{"formula": "As2Pt4SSi2Te", "sg": "P4/n", "xc": "ML-r²SCAN+rVV10", "plasma frequency along the direction where it is highest [eV]": 2.44}
{"formula": "Nb5Ta4V", "sg": "P4/mmm", "xc": "ML-r²SCAN", "plasma frequency along the direction where it is highest [eV]": 6.56}
{"formula": "CuPt11Sr", "sg": "C2/m", "xc": "ML-r²SCAN", "plasma frequency along the direction where it is highest [eV]": 4.13}
{"formula": "Ir2Rh2Sc5Zn5", "sg": "P-62m", "xc": "ML-r²SCAN", "plasma frequency along the direction where it is highest [eV]": 3.93}
{"formula": "CCoFe2Ni", "sg": "P4/mmm", "xc": "ML-r²SCAN", "plasma frequency along the direction where it is highest [eV]": 3.79}
{"formula": "Sc6PtSb2", "sg": "P-62m", "xc": "ML-r²SCAN", "plasma frequency along the direction where it is highest [eV]": 3.26}
{"formula": "IMg3Rh2", "sg": "P4/mmm", "xc": "ML-r²SCAN", "plasma frequency along the direction where it is highest [eV]": 4.46}
{"formula": "SiTa4Te2", "sg": "Cmcm", "xc": "ML-r²SCAN", "plasma frequency along the direction where it is highest [eV]": 2.70}
{"formula": "Mn2NbV3", "sg": "P4/mmm", "xc": "ML-r²SCAN", "plasma frequency along the direction where it is highest [eV]": 4.68}
{"formula": "Al2Pt2Rh2TiZn", "sg": "P-4m2", "xc": "ML-r²SCAN", "plasma frequency along the direction where it is highest [eV]": 4.93}
{"formula": "Pa2Cr4Co3C3", "sg": "P42/mmc", "xc": "ML-r²SCAN", "plasma frequency along the direction where it is highest [eV]": 1.69}
{"formula": "AlGa2Pd", "sg": "P4/mmm", "xc": "ML-r²SCAN", "plasma frequency along the direction where it is highest [eV]": 7.93}
{"formula": "LaMnSc2", "sg": "Cmcm", "xc": "ML-r²SCAN", "plasma frequency along the direction where it is highest [eV]": 2.26}
{"formula": "HfLa3Sb2", "sg": "I4mm", "xc": "ML-r²SCAN", "plasma frequency along the direction where it is highest [eV]": 2.90}
{"formula": "Ag5Ca2Zn5", "sg": "Pmmm", "xc": "ML-r²SCAN", "plasma frequency along the direction where it is highest [eV]": 7.30}
{"formula": "In3SrTa2", "sg": "Cmcm", "xc": "ML-r²SCAN", "plasma frequency along the direction where it is highest [eV]": 3.42}
{"formula": "Ba8CoZn2", "sg": "C2/m", "xc": "ML-r²SCAN", "plasma frequency along the direction where it is highest [eV]": 1.58}
{"formula": "Au3NTi2", "sg": "Pnma", "xc": "ML-r²SCAN", "plasma frequency along the direction where it is highest [eV]": 3.64}
{"formula": "Ta2Zn5Al", "sg": "Pbam", "xc": "ML-r²SCAN", "plasma frequency along the direction where it is highest [eV]": 4.83}
{"formula": "As2PSb", "sg": "Pm", "xc": "ML-r²SCAN+rVV10", "plasma frequency along the direction where it is highest [eV]": 1.98}
{"formula": "AgSbSn2Te4", "sg": "P2/m", "xc": "ML-r²SCAN+rVV10", "plasma frequency along the direction where it is highest [eV]": 3.00}
{"formula": "Ge4V3W", "sg": "Pm", "xc": "ML-r²SCAN", "plasma frequency along the direction where it is highest [eV]": 2.04}
{"formula": "NbPRu", "sg": "P-62m", "xc": "ML-r²SCAN", "plasma frequency along the direction where it is highest [eV]": 3.50}
{"formula": "BInNdPd4Rh2", "sg": "P4mm", "xc": "ML-r²SCAN", "plasma frequency along the direction where it is highest [eV]": 3.84}
{"formula": "SrIr3Zn2", "sg": "C2/m", "xc": "ML-r²SCAN", "plasma frequency along the direction where it is highest [eV]": 3.12}
{"formula": "CuRuSi2", "sg": "P4/nmm", "xc": "ML-r²SCAN", "plasma frequency along the direction where it is highest [eV]": 4.90}
{"formula": "HfRh2ScSr", "sg": "I-4m2", "xc": "ML-r²SCAN", "plasma frequency along the direction where it is highest [eV]": 3.59}
{"formula": "NiIr5", "sg": "Amm2", "xc": "ML-r²SCAN", "plasma frequency along the direction where it is highest [eV]": 5.87}
{"formula": "CuMgSr", "sg": "I4mm", "xc": "ML-r²SCAN", "plasma frequency along the direction where it is highest [eV]": 5.26}
{"formula": "AuCMnY2", "sg": "P4/mmm", "xc": "ML-r²SCAN", "plasma frequency along the direction where it is highest [eV]": 3.78}
{"formula": "GaInNiRhTa2", "sg": "P-6m2", "xc": "ML-r²SCAN", "plasma frequency along the direction where it is highest [eV]": 3.54}
{"formula": "Zr2CoSb", "sg": "P21/m", "xc": "ML-r²SCAN", "plasma frequency along the direction where it is highest [eV]": 2.66}